Machine-learning estimates, not calculations

surrogate HSE06 run on polar orthorhombic HfO2, As_O-Be_Hf pair finished: pair binding energy (As_O(+3) + Be_Hf(-2) → As_O–Be_Hf(+1)) = 3.71 eV
ML-HSE06 run on alpha-quartz SiO2 (space group P3221), As on the Si sublattice immediately neighbouring the K interstitial finished: binding energy of the complex formed via As_Si(+1) + K_i(+1) → As_Si–K_i(+2) = -1.13 eV
ML-estimated HSE06 run on wurtzite AlN, Hf occupying one Al site and interstitial C side by side finished: fixed-charge binding energy for Hf_Al(+1) + C_i(+4) → Hf_Al–C_i(+5) = -2.1 eV
surrogate HSE06 run on 4H-SiC, Cl_C-Ru_C pair (remark: shallow levels aren't counted) finished: transition level above valence band (+1/0) = 2.44 eV
ML-predicted HSE06 run on bixbyite In2O3, Mg_In-Sr_In pair (remark: shallow levels aren't counted) finished: location of ε(-1/-2) above the valence band edge = 1.5 eV
ML-HSE06 run on GaN, Co interstitial with charge 0, wurtzite finished: migration barrier = 0.71 eV
ML-predicted HSE06 run on hexagonal La2O3, nearest-neighbour pair of one Mg atom in place of a host La atom and Si on the La sublattice finished: charge-conserving binding energy for Mg_La(-1) + Si_La(+1) → Mg_La–Si_La(0) = 0.38 eV
surrogate HSE06 run on Si-I, Zn_Si-Cl_i pair finished: binding energy (attraction positive) for Zn_Si(-2) + Cl_i(+1) → Zn_Si–Cl_i(-1) = 1.51 eV
ML-HSE06 run on zincite (ZnO), Nb_Zn-Ti_Zn complex (remark: shallow levels aren't counted) finished: energy of the +4/+3 transition above the valence band top = 1.19 eV
ML-HSE06 run on zinc-blende SiGe, substitutional In on the Ge site and the As_Ge substitutional defect on neighbouring sites, an ordered alloy finished: binding energy with pair and constituents neutral = 1.46 eV
ML-estimated HSE06 run on HfSiO4 (space group I41/amd), As-on-Hf substitution adjacent to La occupying one Si site finished: binding energy (positive if they attract) (As_Hf(+1) + La_Si(+1) → As_Hf–La_Si(+2)) = 0.89 eV
ML-HSE06 run on diamond-cubic Ge (space group Fd-3m), interstitial lithium beside a Cu_i interstitial (remark: shallow levels aren't counted) finished: +2/0 level relative to the VBM = 0.64 eV
ML-estimated r2SCAN run on ZrO2 (space group P21/c), interstitially diffusing Bi in charge state +1, monoclinic finished: migration energy = 2.22 eV
estimated HSE06 run on anatase TiO2, nearest-neighbor pair of a missing O atom and Zn replacing a Ti atom finished: binding energy of the neutral pair = 5.81 eV
estimated HSE06 run on rhombohedral LaAlO3 (space group R-3c), silicon in place of one oxygen atom beside scandium on the aluminum site finished: binding energy (positive if they attract) (Sc_Al(0) + Si_O(0) → Sc_Al–Si_O(0)) = 0.25 eV
surrogate HSE06 run on α-Al2O3, Lu_Al-Nb_Al complex (remark: shallow levels aren't counted) finished: thermodynamic +1/0 level above the valence band = 4.9 eV